# Machine-learning estimates for possibly hypothetical materials

ML-HSE predicts that Br on the Bi site in IrBiSnV₂Br₁₂ in P2₁/c, #14 (remark: further charges may be stable) has a transition level above valence band (0/-1) of 1.0 eV. ML-HSE gives Al substituting for Zr in Zr$_{2}$N$_{2}$Se in No. 194 (remark: further charges may be stable) a transition level above valence band (0/-1) of 0.0 eV. ML-DD-RSH-CAM gives a vacant As site in Sn$_{2}$Na$_{2}$GeAs$_{4}$ in No. 186 (remark: further charges may be stable) a transition level above valence band (0/-1) of 0.5 eV. ML-r2SCAN with HSE06 band edges gives C substituting for N in cadmium germanium nitride in No. 122 (remark: further charges may be stable) a transition level above valence band (0/-1) of 1.5 eV. ML-r2SCAN with HSE06 band edges predicts that a vacant O site in tetragonal nickel rhodite (remark: further charges may be stable) has a transition level above valence band (0/-1) of 1.8 eV. ML-HSE gives Li on Cd's site in HgCdTeSe in R3m (remark: further charges may be stable) a transition level above valence band (0/-1) of 0.0 eV. ML-HSE gives C substituting for Sb in half-Heusler PtTmSb (remark: further charges may be stable; 4f levels left out) a transition level above valence band (0/-1) of 0.0 eV. ML-r2SCAN with HSE06 band edges predicts that Mg substituting for In in In$_{2}$HgCu$_{2}$S$_{5}$ in No. 8 (remark: further charges may be stable) has a transition level above valence band (0/-1) of 0.0 eV.